Output of a DFT surrogate for materials that may not exist (not first-principles results):

[ML-r²SCAN] NbO(AsO4) [No. 33]: longitudinal piezoelectric e constant maximised over direction = 0.30 C/m2
[ML-r²SCAN] Y2GaSbS5 [No. 46]: longitudinal piezoelectric e constant maximised over direction = 0.87 C/m2
[ML-r²SCAN] B3YSc4O12 [Pm]: longitudinal piezoelectric e constant maximised over direction = 0.88 C/m2
[ML-r²SCAN] ZrAs(PO4)3 [R3c]: longitudinal piezoelectric e constant maximised over direction = 0.27 C/m2